Values estimated by a neural network for materials that may not exist.

BaSr2TeO6 in C2/m; ML-r2SCAN; high-frequency dielectric constant 3.49
amorphous Al52Si30B18 oxynitride with 39% N; ML-r²SCAN+rVV10 (remark: a learned potential made the glass); E-modulus 155 GPa
film of BaSr on HfO2; ML-r2SCAN (remark: a learned potential made the glass; this method failed a lab check); metal gate effective work function 3.24 eV
(11-1)-oriented Al2Cu2TeS3 surface in C2, from the bulk band edges; ML-HSE06; VBM depth below vacuum 6.01 eV
Y0.9Sr0.1O1.45/GaN gate stack; ML-r²SCAN with hybrid band edges (remark: a learned potential made the glass; this method failed a lab check); conduction-band offset (Y0.9Sr0.1O1.45 minus GaN) 1.42 eV
junction between ZnTe and AlP, strained to GaAs (110); ML-HSE06 + spin-orbit coupling (remark: this method failed a lab check); conduction-band offset (AlP minus ZnTe) -0.48 eV
Fe2NiCl6 in Pnnm; ML-r²SCAN+U+rVV10; formation energy -1.12 eV per atom
Pnma MoGe2(100) on Ibam Ba2ZnAs2(010); ML-r²SCAN+rVV10 with HSE06 band edges (remark: this method failed a lab check); Φ_Bn 0.41 eV
amorphous B59Y31Sr10 oxide; ML-r²SCAN with HSE06's shift (remark: a learned potential made the glass; this method failed a lab check); estimated E_Tauc 6.51 eV
BiCa3N in Pm-3m, H in an interstitial position (H_i); ML-DD-RSH-CAM (remark: further charges may be stable); ε(+/0) − E_v 0.98 eV
NaAlAsS4F in P1; ML-r2SCAN; formation energy -1.21 eV per atom
tantalum monoboride in Pnma; ML-r2SCAN; B_0 303 GPa
Li3Rb2Cs4Br15 in C2/m; ML-r²SCAN+rVV10; hole effective mass m_p* 3.5 m_0
(110)-oriented Be2GeSiP4 surface in I-4; ML-r²SCAN+rVV10; E_surf 1.39 J m-2
Sn3Zn3Cu6Se4S8 in Cm, N on the S site (NS); ML-r²SCAN with HSE06 band edges (remark: further charges may be stable); ε(0/−) − E_v 0.07 eV
monolayer MoS2 on TiSe2; ML-r²SCAN+rVV10; unrelaxed work of separation W_sep 0.28 J m-2